Surrogate-model predictions

[ML-predicted r2SCAN+rVV10] γ′-Cu3Al(001) deposited on tetragonal Co2B(101): work of separation = 3.39 J/m²
[ML-predicted r2SCAN+rVV10] fluorite-type NiSi2(110) deposited on α-Mg3Sb2(0001) (remark: this method failed a lab check: work of separation): work of separation = 1.04 J/m²
[ML-predicted r2SCAN+rVV10] P4/mmm CoPt(001) on Fd-3m LiZn(111): work of separation = 3.28 J/m²
[ML-predicted r2SCAN+rVV10] V2O5(001) with a Pb(001) overlayer (remark: this method failed a lab check: a work of adhesion's change between two substrates): work of separation = 0.62 J/m²